Estimates, from a fitted model

# ML-estimated optical dielectric constant; ML-estimated thermal conductivity [W/(m K)]; ML-estimated energy gap [electron-volts]; ML-estimated volume per atom [Å^3]; ML-estimated bulk modulus [GPa]
SnAs2S6: 7.0 2.24 2.1 24 19
Sr2Cu(ClSe)2: 5.3 1.06 1.4 25 44
LiNbSiO5: 3.68 3.26 4.4 11.6 90
Sn0.95S0.96Se0.04: 13.6 1.21 1.1 25 34
WS2F18: 1.92 1.12 6.3 14.0 7.8
Tb2PrMg3P5: 9.8 1.92 0.9 22 69
RbYF4: 2.06 2.52 10.5 16.7 48
Ga0.54In0.46P: 9.2 17.9 2.0 23 79
NaTiNbO5: 4.29 2.33 3.3 12.9 100
Ag4Ge2MnS7: 6.4 0.362 2.1 22 58
ON3: 2.78 2.79 4.2 13.7 8
SrAl2Bi2O7: 3.69 1.53 3.6 15.6 70
As2BaF18Sc2: 1.89 1.36 7.2 15.4 22